Surrogate-model predictions

zinc-blende ZnS [F-43m], Li on Zn's site next to a vacancy of S | surrogate HSE | E_bind (E_F at the VBM, energy cost of separating the pair): 1.17 eV
baddeleyite-type HfO2, Va_{Hf}-Lu_{Hf} associate | ML-predicted HSE | E_bind (Lu_{Hf}^{-1} + Va_{Hf}^{-4} -> (Lu_{Hf}-Va_{Hf})^{-5}, energy cost of separating the pair): -0.67 eV
Ge, Te_{Ge}-Au_{Ge} associate | ML-HSE | E_bind (neutral pair from neutral constituents, energy cost of separating the pair): 2.19 eV
InGaZnO4 [P2/m], O_{Zn}-Ag_{In} associate, chemically ordered alloy | estimated HSE | E_bind (Ag_{In}^{0} + O_{Zn}^{+2} -> (Ag_{In}-O_{Zn})^{+2}, energy cost of separating the pair): 0.58 eV
monoclinic Ga2O3, Co_{i}-Si_{Ga} associate | ML-predicted HSE | E_bind (E_F at the CBM, energy cost of separating the pair): -0.46 eV
hexagonal La2O3 [P-3m1], C on La's site next to Zn on La's site | surrogate HSE | E_bind (C_{La}^{+1} + Zn_{La}^{-1} -> (C_{La}-Zn_{La})^{0}, energy cost of separating the pair): 0.78 eV
bixbyite In2O3, Ti_{In}-Be_{In} associate | estimated HSE | E_bind (Be_{In}^{+1} + Ti_{In}^{+1} -> (Be_{In}-Ti_{In})^{+2}, energy cost of separating the pair): -0.02 eV
HfZrO4 [Pc], Zn_{Hf}-La_{Zr} associate, chemically ordered alloy | surrogate HSE | E_bind (La_{Zr}^{0} + Zn_{Hf}^{0} -> (La_{Zr}-Zn_{Hf})^{0}, energy cost of separating the pair): 1.23 eV
alpha-Al2O3 [R-3c], Y_{Al}-Na_{Al} associate | ML-HSE | E_bind (Na_{Al}^{-2} + Y_{Al}^{0} -> (Na_{Al}-Y_{Al})^{-2}, energy cost of separating the pair): 0.17 eV
ZnSe, H_{i}-O_{Se} associate | estimated HSE | E_bind (O_{Se}^{0} + H_{i}^{+1} -> (O_{Se}-H_{i})^{+1}, energy cost of separating the pair): 0.92 eV
rhombohedral LaAlO3 [R-3c], Cu on Al's site next to interstitial Na | ML-estimated HSE | E_bind (neutral pair from neutral constituents, energy cost of separating the pair): 4.7 eV
GaAs, Si_{Ga}-Cd_{Ga} associate | estimated HSE | E_bind (Cd_{Ga}^{-1} + Si_{Ga}^{+1} -> (Cd_{Ga}-Si_{Ga})^{0}, energy cost of separating the pair): 0.34 eV
wurtzite GaN [P63mc], Cl on N's site next to Li on Ga's site | ML-estimated HSE | E_bind (E_F at the VBM, energy cost of separating the pair): 1.48 eV
h-BN, Na_{B}-Ga_{N} associate | surrogate HSE | E_bind (Ga_{N}^{+2} + Na_{B}^{0} -> (Ga_{N}-Na_{B})^{+2}, energy cost of separating the pair): 5.91 eV
bixbyite Y2O3, Ga_{O}-Fe_{Y} associate | ML-HSE | E_bind (Fe_{Y}^{0} + Ga_{O}^{+2} -> (Fe_{Y}-Ga_{O})^{+2}, energy cost of separating the pair): 2.57 eV
anatase TiO2 [I41/amd], Mg on Ti's site next to Si on Ti's site | ML-HSE | E_bind (Mg_{Ti}^{+1} + Si_{Ti}^{0} -> (Mg_{Ti}-Si_{Ti})^{+1}, energy cost of separating the pair): 0.64 eV
beta-Si3N4 [P63/m], O on N's site next to interstitial C | ML-estimated HSE | E_bind (E_F at the VBM, energy cost of separating the pair): -1.57 eV
4H-SiC [P6_3mc], Ni_{i}-Ag_{C} associate | estimated HSE | E_bind (Ag_{C}^{0} + Ni_{i}^{+1} -> (Ag_{C}-Ni_{i})^{+1}, energy cost of separating the pair): 1.52 eV
wurtzite AlN [P63mc], Ga on Al's site next to interstitial Li | estimated HSE | E_bind (neutral pair from neutral constituents, energy cost of separating the pair): 0.1 eV
tetragonal GeO2, Va_{Ge}-Cu_{Ge} associate | ML-predicted HSE | E_bind (Cu_{Ge}^{0} + Va_{Ge}^{0} -> (Cu_{Ge}-Va_{Ge})^{0}, energy cost of separating the pair): 1.59 eV
m-ZrO2, Na_{i}-F_{O} associate | ML-HSE | E_bind (F_{O}^{0} + Na_{i}^{0} -> (F_{O}-Na_{i})^{0}, energy cost of separating the pair): 0.42 eV
C [Fd-3m], N_{i}-Co_{i} associate | ML-predicted HSE | E_bind (neutral pair from neutral constituents, energy cost of separating the pair): 3.99 eV
ZnO, Be_{i}-Va_{Zn} associate | estimated HSE | E_bind (Va_{Zn}^{-1} + Be_{i}^{+2} -> (Va_{Zn}-Be_{i})^{+1}, energy cost of separating the pair): 3.22 eV
MgO, Hf_{Mg}-Ag_{Mg} associate | estimated HSE | E_bind (E_F at the VBM, energy cost of separating the pair): -0.59 eV